Rough figures, taken from calculations and perturbed at random

Formula, Symmetry, Case, Theory, Remark, Migration barrier (within the (0 0 1) plane) [eV]
beryllium oxide BeO, P63mc, "migration of the N_{O}–V_{O} pair, wurtzite, singly negative", approximate r2SCAN, At the highest saddle the closed shell isn't the lowest electronic state, 5.54